Estimates, from a fitted model

# ML-estimated bandgap [electronvolts]; ML-estimated dielectric constant
Ba2Mg2B4O10 5.87 7.8
Y0.08Sc0.92AlO3 (space group Pnma, orthorhombic) 6.49 18.6
CsCI3 2.24 7.3
In0.95Nb0.05P 1.35 13.8
Gd3.11In0.89S6 1.98 19.4
MnSn3Sb2Se7 0.75 58
LiSi1.2Se0.8Br2O 4.58 5.4
In3TaO7 3.62 24.1